Values estimated by a neural network for real and hypothetical materials (not calculations):

With ML-r²SCAN+rVV10, we obtain for amorphous Zr61Ge24Sn15 oxide (remark: a learned potential made the glass) a formation energy of -2.90 eV/atom.
With ML-r²SCAN+rVV10, we obtain for glassy 24.2In2O3·38.5MgO·37.3SnO2 (remark: a learned potential made the glass) a formation energy of -2.05 eV/atom.
Calculations on amorphous Si41Al27Zr17Sr15 oxynitride with 44% N with ML-r²SCAN+rVV10 (remark: a learned potential made the glass) yield a formation energy of -2.34 eV/atom.
With ML-r2SCAN meta-GGA, we obtain for amorphous Ni19N46P13Si22 (remark: a learned potential made the glass) a formation energy of -0.67 eV/atom.
With ML-r²SCAN+rVV10, we obtain for amorphous As54Si46 oxide (remark: a learned potential made the glass) a formation energy of -2.20 eV/atom.
With ML-r²SCAN+rVV10, we obtain for glassy Ge37As9Se54 (remark: a learned potential made the glass) a formation energy of -0.13 eV/atom.
With ML-r²SCAN+rVV10, we obtain for glassy Si0.69Sr0.26B0.05O0.894N0.548 (remark: a learned potential made the glass) a formation energy of -2.31 eV/atom.
Calculations on glassy 42.9In2O3·31.4WO3·25.7SnO2 with ML-r²SCAN+rVV10 (remark: a learned potential made the glass) yield a formation energy of -1.91 eV/atom.
Calculations on glassy 71HfO2·18.1La2O3·11Al2O3 with ML-r²SCAN+rVV10 (remark: a learned potential made the glass) yield a formation energy of -3.69 eV/atom.
With ML-r²SCAN+rVV10, we obtain for glassy Si30Se70 (remark: a learned potential made the glass) a formation energy of -0.36 eV/atom.
With ML-r2SCAN meta-GGA, we obtain for amorphous Zn76B12C12 (remark: a learned potential made the glass) a formation energy of 0.18 eV/atom.
With ML-r²SCAN+rVV10, we obtain for glassy 67.5SnO2·19.2In2O3·8.6Ga2O3·4.6Al2O3 (remark: a learned potential made the glass) a formation energy of -1.88 eV/atom.
Calculations on amorphous Sb24As15Zr9S52 with ML-r²SCAN+rVV10 (remark: a learned potential made the glass) yield a formation energy of -0.34 eV/atom.
Calculations on glassy 40.8In2O3·49.3SiO2·9.9GeO2 with ML-r²SCAN+rVV10 (remark: a learned potential made the glass) yield a formation energy of -2.22 eV/atom.
With ML-r²SCAN+rVV10, we obtain for glassy Al0.51La0.36Mg0.13O0.56N0.583 (remark: a learned potential made the glass) a formation energy of -2.31 eV/atom.
With ML-r²SCAN+rVV10, we obtain for glassy Ag47Te43Se10 (remark: a learned potential made the glass) a formation energy of 0.01 eV/atom.
With ML-r²SCAN+rVV10, we obtain for glassy 53HfO2·32ZrO2·15ZnO (remark: a learned potential made the glass) a formation energy of -3.48 eV/atom.
Calculations on amorphous Si58Al32Sr10 oxide with ML-r²SCAN+rVV10 (remark: a learned potential made the glass) yield a formation energy of -3.09 eV/atom.
With ML-r²SCAN+rVV10, we obtain for amorphous Hf75Al25 oxynitride with 15% N (remark: a learned potential made the glass) a formation energy of -3.29 eV/atom.
Calculations on glassy 75.2Al2O3·8.3La2O3·16.5ZrO2 with ML-r²SCAN+rVV10 (remark: a learned potential made the glass) yield a formation energy of -3.33 eV/atom.
With ML-r²SCAN+rVV10, we obtain for glassy 65.5TeO2·17.3Nb2O5·15.5GeO2·1.8Bi2O3 (remark: a learned potential made the glass) a formation energy of -1.74 eV/atom.
Calculations on glassy 78SiO2·16MgO·6CaO with ML-r²SCAN+rVV10 (remark: a learned potential made the glass) yield a formation energy of -2.99 eV/atom.
With ML-r²SCAN+rVV10, we obtain for glassy 77.3SiO2·11.7P2O5·11B2O3 (remark: a learned potential made the glass) a formation energy of -2.75 eV/atom.
Calculations on amorphous As36Ge64 with ML-r²SCAN+rVV10 (remark: a learned potential made the glass) yield a formation energy of 0.12 eV/atom.